* Mg4Zn8Te3Se9 in R-3: ML-r²SCAN, quasi-harmonic to first order mean linear thermal expansion at 300 K by r2SCAN 8.1 10⁻⁶/K
* YAu on AlN(10-10): ML-r²SCAN interface energy 1.14 J/m²